Machine-learning estimates for materials that may not exist

compound & space group & method & remark & result \\
\hline
NiPdBiRu₆ & P3̄1c, No. 163 & ML-r2SCAN+U & - & G-modulus 73 GPa \\
(001)-oriented Pt₆NiAl₅ surface & Pmmn, No. 59 & an ML model of the study of adsorption in HSE06 (starting from r2SCAN+rVV10's structures) & - & energy of adsorption of CO from the Heyd–Scuseria–Ernzerhof (HSE06) functional -1.0 eV \\
amorphous Si70B19N11 & - & ML-DFT-r2SCAN & a learned potential made the glass; the modulus is about 15% above a fully relaxed glass's & modulus of elasticity 103 GPa \\
(120)-oriented Mg₃IrO₅ surface & Pmn2₁, No. 31 & ML-RPBE & - & RPBE adsorption energy of OH -0.2 eV \\
Ba3Ti2VNiO11 & Cmmm & ML-DFT-r2SCAN & - & plasma frequency 1.2 eV \\
W2ZrAl4Si2 & C2 & ML-DFT-r2SCAN & - & plasma frequency 3.1 eV \\
Ir(111) (Fm3̄m) grown on HfW₂(110) (Fd3̄m) & - & ML-r2SCAN+rVV10 & this method failed a lab check & work of interfacial separation 6.1 J/m2 \\
Rb2CaBr3Cl & Immm & ML-r2SCAN+rVV10 & - & mh* 3 mₑ \\